Neural-network predictions for possibly hypothetical materials (not simulated directly):

Cs2MoC2O4S5 [P21] | ML-r2SCAN meta-GGA | hole mass: 15.4 m_e